Estimates for ideal, clean interfaces

Task: estimate the estimated r2SCAN+rVV10 result for P4/mmm NbIr(100) on C2/c YNbO4(010) (remark: this method failed a lab check: work of separation).
Answer: interfacial work of separation 1.66 J/m^2

Task: estimate the estimated r2SCAN+rVV10 result for P4/mbm Ta3B2(111) on P4/mmm CuAu(110).
Answer: interfacial work of separation 3.73 J/m^2

Task: estimate the estimated r2SCAN+rVV10 result for rhombohedral Ga₂O₃ (011̄2) covered by tetragonal Nb₅Se₄ (100) (remark: this method failed a lab check: work of separation).
Answer: interfacial work of separation 0.76 J/m^2

Q: What does estimated r2SCAN+rVV10 give for bcc Li (100) covered by trigonal Co₂AlSi₂ (112̄0)?
A: The interfacial work of separation is 2.01 J/m^2.

Task: estimate the estimated r2SCAN+rVV10 result for Ba (110) on C-terminated Ti₃AlC (001) (antiperovskite type) (remark: this method has passed no lab check, and failed one on pairs that react).
Answer: interfacial work of separation 1.45 J/m^2

Q: What does estimated r2SCAN+rVV10 give for cubic ZnSe₂ (110) covered by cubic antiperovskite K₃AuO (110)?
A: The interfacial work of separation is 1.05 J/m^2.

Task: estimate the estimated r2SCAN+rVV10 result for tetragonal GeO₂ (100) covered by α2-Ti₃Al (101̄0) (remark: this method failed a lab check: work of separation).
Answer: interfacial work of separation 5.41 J/m^2

Q: What does estimated r2SCAN+rVV10 give for orthorhombic Ba₂ZnAs₂ (110) covered by cubic HfRu (111) (remark: this method failed a lab check: work of separation)?
A: The interfacial work of separation is 1.6 J/m^2.